| Crystal | Symmetry | Case | Functional | Result |
|---|---|---|---|---|
| Ca3AlP3 | P63/m | temperature: 300 | ML-r2SCAN | mean lattice thermal conductivity with one isotope of each element at 300 K by the Boltzmann equation in r2SCAN 3.9 W/(m K) |
| Y5Cu2Sc | I4/mcm | - | ML-r2SCAN | energy of formation -0.07 eV per atom |